Ag5CdSbO6 [P-31c] by ML-r2SCAN → longitudinal sound speed 4.32 km/s